ML-r2SCAN+rVV10 with HSE06 band edges predicts that a P self-interstitial in B2AsP [R3m, rhombohedral] (at the chemical potential limit most favorable to the defect) (remark: further charges may be stable) has an E_f(q = +2, EF = E_VBM) of 6.42 eV.
ML-r2SCAN with HSE06 band edges gives a Mo self-interstitial in Sc2MoO6 [Pmn21, orthorhombic] (at the chemical potential limit most favorable to the defect) (remark: further charges may be stable) an E_f(q = +2, EF = E_VBM) of -3.32 eV.
ML-r2SCAN+rVV10 with HSE06 band edges gives Cr substituting for Se in Pb3SeS2 [C2/c, monoclinic] (at the chemical potential limit most favorable to the defect) (remark: further charges may be stable) an E_f(q = +2, EF = E_VBM) of 1.19 eV.
ML-r2SCAN+rVV10 with HSE06 band edges predicts that Sn on Mg's site in Mg2SnGeS4 [I-4] (in the growth that favours it most) (remark: further charges may be stable) has an E_f(q = +2, EF = E_VBM) of -0.36 eV.